ML-r²SCAN+rVV10 with HSE06 band edges gives monolayer HfSe2 on Ru(0001) (remark: this method failed a lab check) an electron barrier of 0.26 eV.
ML-r²SCAN+rVV10 with HSE06 band edges gives single-layer PdS2 in contact with As(0001) (remark: this method failed a lab check) an electron barrier of 0.55 eV.
ML-r²SCAN+rVV10 with HSE06 band edges predicts that single-layer MoS2 in contact with VS2 (remark: this method failed a lab check) has an electron barrier of 1.34 eV.
ML-r²SCAN+rVV10 with HSE06 band edges predicts that single-layer SnS in contact with Sb(0001) (remark: this method failed a lab check) has an electron barrier of 1.09 eV.
ML-r²SCAN+rVV10 with HSE06 band edges gives single-layer InSe in contact with IrTe2 (remark: this method failed a lab check) an electron barrier of 0.84 eV.
ML-r²SCAN+rVV10 with HSE06 band edges gives single-layer HfS2 in contact with Mo(111) (remark: this method failed a lab check) an electron barrier of 0.38 eV.
ML-r²SCAN+rVV10 with HSE06 band edges gives monolayer PdS2 on Cr(110) (remark: this method failed a lab check) an electron barrier of 1.13 eV.
ML-r²SCAN+rVV10 with HSE06 band edges predicts that single-layer Sb2Te3 in contact with Fe(110) (remark: this method failed a lab check) has an electron barrier of -0.25 eV.
ML-r²SCAN+rVV10 with HSE06 band edges predicts that single-layer BiOBr in contact with Ta2Se (remark: this method failed a lab check) has an electron barrier of -0.41 eV.
ML-r²SCAN+rVV10 with HSE06 band edges predicts that single-layer α-In2Se3 (octahedral In down) in contact with Pd(111) (remark: this method failed a lab check) has an electron barrier of -0.20 eV.
ML-r²SCAN+rVV10 with HSE06 band edges gives single-layer WS2 in contact with Mg(0001) (remark: this method failed a lab check) an electron barrier of 0.45 eV.
ML-r²SCAN+rVV10 with HSE06 band edges predicts that monolayer MoSe2 on TiSe2 (remark: this method failed a lab check) has an electron barrier of 1.54 eV.
ML-r²SCAN+rVV10 with HSE06 band edges gives single-layer WSi2N4 in contact with Ga(010) (remark: this method failed a lab check) an electron barrier of 1.43 eV.
ML-r²SCAN+rVV10 with HSE06 band edges gives single-layer SnSe2 in contact with Ca2N (remark: this method failed a lab check) an electron barrier of 0.00 eV.
ML-r²SCAN+rVV10 with HSE06 band edges gives single-layer WSe2 in contact with TiN(110) (remark: this method failed a lab check) an electron barrier of 0.41 eV.
ML-r²SCAN+rVV10 with HSE06 band edges predicts that single-layer SnSe2 in contact with ZrSiSe (remark: this method failed a lab check) has an electron barrier of 0.21 eV.
ML-r²SCAN+rVV10 with HSE06 band edges gives single-layer Bi2Se3 in contact with As(01-12) (remark: this method failed a lab check) an electron barrier of -0.67 eV.
ML-r²SCAN+rVV10 with HSE06 band edges predicts that single-layer Sb2Te3 in contact with TaN(100) (remark: this method failed a lab check) has an electron barrier of -0.36 eV.
ML-r²SCAN+rVV10 with HSE06 band edges predicts that single-layer ZrSe3 in contact with TaS2 (remark: this method failed a lab check) has an electron barrier of 1.10 eV.
ML-r²SCAN+rVV10 with HSE06 band edges gives monolayer HfS2 on Ni(111) (remark: this method failed a lab check) an electron barrier of 0.36 eV.
ML-r²SCAN+rVV10 with HSE06 band edges predicts that monolayer GeS on Cd(0001) (remark: this method failed a lab check) has an electron barrier of 0.75 eV.
ML-r²SCAN+rVV10 with HSE06 band edges gives single-layer SnS in contact with RhTe2 (remark: this method failed a lab check) an electron barrier of 1.53 eV.
ML-r²SCAN+rVV10 with HSE06 band edges predicts that single-layer WSSe (Se side down) in contact with Os(0001) (remark: this method failed a lab check) has an electron barrier of 0.96 eV.
ML-r²SCAN+rVV10 with HSE06 band edges predicts that single-layer WS2 in contact with NiTe2 (remark: this method failed a lab check) has an electron barrier of 0.84 eV.
ML-r²SCAN+rVV10 with HSE06 band edges gives single-layer InSe in contact with Zn(0001) (remark: this method failed a lab check) an electron barrier of 0.21 eV.
ML-r²SCAN+rVV10 with HSE06 band edges predicts that single-layer PtSe2 in contact with Zn(10-10) (remark: this method failed a lab check) has an electron barrier of 0.74 eV.
ML-r²SCAN+rVV10 with HSE06 band edges predicts that monolayer SnSe2 on Pt(100) (remark: this method failed a lab check) has an electron barrier of 0.16 eV.
ML-r²SCAN+rVV10 with HSE06 band edges predicts that single-layer WS2 in contact with Bi(0001) (remark: this method failed a lab check) has an electron barrier of 0.31 eV.
ML-r²SCAN+rVV10 with HSE06 band edges predicts that single-layer SnSe2 in contact with NiAl(110) (remark: this method failed a lab check) has an electron barrier of 0.36 eV.
ML-r²SCAN+rVV10 with HSE06 band edges gives single-layer phosphorene in contact with RuAl(110) (remark: this method failed a lab check) an electron barrier of 0.43 eV.
ML-r²SCAN+rVV10 with HSE06 band edges gives single-layer MoS2 in contact with TaN(110) (remark: this method failed a lab check) an electron barrier of 0.54 eV.
ML-r²SCAN+rVV10 with HSE06 band edges predicts that single-layer GaSe in contact with TiC(100) (remark: this method failed a lab check) has an electron barrier of 1.04 eV.